Estimated by a model fitted to DFT

With ML-predicted HSE06, we obtain for the Ti_Hf-Cu_i complex in monoclinic HfO2 (P21/c) a binding energy (positive if they attract) (between neutral defects) of 2.06 eV.